{"formula": "disilver hydrogen phosphate (Ag2HPO4)", "sg": "P3112", "xc": "ML-DFT (r2SCAN)", "mean electron effective mass [electron masses]": 0.5}
{"formula": "Pd9Ir2Au", "sg": "P-3m1", "case": "(0001) face", "xc": "ML-DFT (r2SCAN)", "surface energy [J/m²]": 1.4}